Compound; Symmetry; Case; Theory; Remark; Result
LaHf3TiRu5; R3m; -; ML-r2SCAN; -; formation energy from the elements -0.61 eV atom⁻¹
Y3Mg20Pd24Pt; Immm; -; ML-r2SCAN; -; average linear thermal expansion coefficient at 300 K 13.9 ppm/K
HfZrGaP; P63mc; -; ML-r2SCAN; -; elastic shear modulus 74 GPa
CrN3; R-3m; -; ML-r2SCAN, quasi-harmonic to first order; -; r2SCAN-calculated average linear thermal expansivity at T = 300 K 8.5 ppm/K
a-C17Ca40Si43 (ρ = 2.340 g/cm³); -; -; ML-r2SCAN+rVV10; a learned potential made the glass; modulus of elasticity 68 GPa
ZrNb2Zn4; I4/mmm; -; ML-r2SCAN; -; free-carrier plasma frequency 3.30 eV
a-B70Cr21Ga9; -; -; ML-r2SCAN; "a learned potential made the glass; the modulus is about 15% above a fully relaxed glass's"; modulus of elasticity 216 GPa
Ti3AlC2 on Ga2AsSb(001); -; -; ML-r2SCAN with HSE06 band edges; this method failed a lab check; Schottky barrier to the conduction band 0.02 eV
Ca2GaTaN4; P2/m; -; ML-r2SCAN; -; bulk elastic modulus 177 GPa
NiMnSb(111) (F-43m) on a boron arsenide (110) (F-43m) substrate; -; -; ML-r2SCAN+rVV10 with HSE06 band edges; this method failed a lab check; Schottky barrier to the conduction band 1.44 eV
YSb on Si(001); -; -; ML-r2SCAN with HSE06 band edges; this method failed a lab check; Schottky barrier to the conduction band 0.30 eV
LaYH2S2; P4/nmm; -; ML-r2SCAN; -; elastic shear modulus 53 GPa
LiAg2P2; I4/mmm; -; ML-r2SCAN; -; bulk elastic modulus 78 GPa
Pd2SnS6; C2/m; S on Sn's site; ML-HSE06; further charges may be stable; donor level (+/0) above E_v 0.36 eV
Sr2FePdO6; P21/c; -; ML-r2SCAN; without LO-TO splitting; highest optical phonon frequency at Γ 634 1/cm
crystalline MoTa on amorphous ZrO2 with 2 O/nm² between them; -; -; ML-r2SCAN; a learned potential made the glass; work per unit area to separate the interface without relaxation 3.20 J m⁻²